According to ML-r2SCAN, Ba₇Y [Fm3̄m, no. 225] has a formation energy per atom of 0.07 eV atom⁻¹.